README: all listed values are machine-learned estimates of what the stated method would give and should not be cited as calculations or measurements. Some random noise has been added.

The ML-predicted r2SCAN result for the interfacial segregation energy (energy at the preferred interface site, taking the semiconductor interior as zero) of the F_i defect at the interface between V5Si3 (relaxed from COD 1539602) and SiGe (110) (remark: an idealized interface) is about -1.3 eV.
The predicted segregation energy (dopant energy at the best interface site minus that inside the semiconductor) for the beryllium-on-Si substitution at the interface that SiGe (001) forms with LaSi2 (remark: an idealized interface), using ML-predicted r2SCAN, is -1.02 eV.
As for an interstitial silver atom at the interface of La5Si3 on Si (001) (remark: an idealized interface), the dopant segregation energy (best interface site relative to the semiconductor interior, negative if the interface is preferred) with ML-predicted r2SCAN comes out at about -2.27 eV.
In ML-predicted r2SCAN, the segregation energy (negative when the best interface site is more stable than a site inside the semiconductor) associated with an interface between Cd (hcp) and Si (110) containing germanium occupying one Si site (remark: an idealized interface) is -0.12 eV.
The table lists the ML-predicted r2SCAN segregation energy per dopant atom for FeGe on Ge (110) with a single nickel interstitial at the interface (remark: an idealized interface) as -1.54 eV.
